Predictions of a model fitted to DFT for real and hypothetical materials

SrBa23Bi15O60(NbO4) (R3m) / ML-hybrid DFT (HSE06) / estimated E_gap 2.80 eV